ML-r2SCAN+rVV10 with HSE06 band edges gives 1L ZrS3 in contact with Hf(0001) (remark: this method failed a lab check) an Ec − EF at the interface of 0.0 eV.
ML-r2SCAN+rVV10 with HSE06 band edges gives 1L WSi2N4 in contact with Ti3C2Cl2 (remark: this method failed a lab check) an Ec − EF at the interface of 1.9 eV.
ML-r2SCAN+rVV10 with HSE06 band edges gives 1L h-BN in contact with Mo(100) (remark: this method failed a lab check) an Ec − EF at the interface of 1.9 eV.
ML-r2SCAN+rVV10 with HSE06 band edges predicts that 1L HfSe2 in contact with TiN(100) (remark: this method failed a lab check) has an Ec − EF at the interface of 0.1 eV.
ML-r2SCAN+rVV10 with HSE06 band edges gives 1L PdSe2 in contact with CoSi2(111) (remark: this method failed a lab check) an Ec − EF at the interface of 1.0 eV.
ML-r2SCAN+rVV10 with HSE06 band edges predicts that monolayer ZrS3 on As(0001) (remark: this method failed a lab check) has an Ec − EF at the interface of 0.2 eV.
ML-r2SCAN+rVV10 with HSE06 band edges predicts that 1L WSSe (S side down) in contact with ZrSiTe (remark: this method failed a lab check) has an Ec − EF at the interface of 0.9 eV.
ML-r2SCAN+rVV10 with HSE06 band edges gives monolayer h-BN on Ir(100) (remark: this method failed a lab check) an Ec − EF at the interface of 3.8 eV.